Compound  Symmetry  Case  Method  Thermal diffusivity of the lattice [mm²/s]
Ba6YRh(BO3)6  R-3  at 300 K  ML-r2SCAN  1.14
trigonal ordered W0.5Mo0.5SeO  P-3m1, no. 164  at T = 300 K  ML-r2SCAN+rVV10  25.9
Zr4Ni4O7  R3  at 300 K  ML-r2SCAN  1.75
triclinic K3BiO4  P-1, no. 2  at T = 300 K  ML-r2SCAN  0.63
Ag2MgGeSe4  I-42m  at 300 K  ML-r2SCAN  0.41
rhombohedral Mg3Co3TcO8  R-3m, no. 166  at T = 300 K  ML-r2SCAN+U  3.12
monoclinic BaAl2S4  P21/c, no. 14  at T = 300 K  ML-r2SCAN  0.80
Ac3Ga5O12  Cm  at 300 K  ML-r2SCAN  1.36
orthorhombic ordered Mg1.5Zn0.5Ga2Se5  Pmc21, no. 26  at T = 300 K  ML-r2SCAN+rVV10  3.00
triclinic InCuF6  P-1, no. 2  at T = 300 K  ML-r2SCAN+U  1.99
hexagonal Ca6RhN5  P63/mcm, no. 193  at T = 300 K  ML-r2SCAN  1.97
monoclinic NaBPO4F  Cc, no. 9  at T = 300 K  ML-r2SCAN  1.43
rhombohedral NdAlGaBO6  R-3, no. 148  at T = 300 K  ML-r2SCAN+U  1.77
tetragonal K5Ho4Si4O16F  I-4, no. 82  at T = 300 K  ML-r2SCAN  1.03
monoclinic AcSbO4  C2/c, no. 15  at T = 300 K  ML-r2SCAN  2.41
tetragonal Ga8Sn2AsP3Se2  P-4m2, no. 115  at T = 300 K  ML-r2SCAN+rVV10  7.7
orthorhombic Sb2O5  Pnma, no. 62  at T = 300 K  ML-r2SCAN  4.9
ScBi2O4I  P4/mmm  at 300 K  ML-r2SCAN  2.57
tetragonal MgGa2Se4  I-42m, no. 121  at T = 300 K  ML-r2SCAN  6.5
tetragonal RaTa2O4  I41/a, no. 88  at T = 300 K  ML-r2SCAN  3.45
melilite Sr2CoSi2O7  -  at T = 300 K  ML-r2SCAN+U  1.00
triclinic C22H18N2O4  P-1, no. 2  at T = 300 K  ML-r2SCAN  1.36
monoclinic ZrZn4Te3Se3S  Pc, no. 7  at T = 300 K  ML-r2SCAN+rVV10  1.79
cubic ordered GaSb0.25As0.75  P-43m, no. 215  at T = 300 K  ML-r2SCAN+rVV10  18.1
HoCr(SmO3)2  R-3  at 300 K  ML-r2SCAN+U  0.99
hexagonal RaSr2Y6O12  P-6, no. 174  at T = 300 K  ML-r2SCAN  1.51
monoclinic In3AsTe3  Cm, no. 8  at T = 300 K  ML-r2SCAN+rVV10  2.03
tetragonal Ra2AuInO4  P4/mmm, no. 123  at T = 300 K  ML-r2SCAN  1.35
rhombohedral RbScAg2S3  R-3m, no. 166  at T = 300 K  ML-r2SCAN+rVV10  0.59
LaPS  Pnma  at 300 K  ML-r2SCAN  3.18
monoclinic Sr6CuAs2S12  C2/m, no. 12  at T = 300 K  ML-r2SCAN  0.47
triclinic ordered Ni3Cd0.5Zn0.5O4  P-1, no. 2  at T = 300 K  ML-r2SCAN  3.31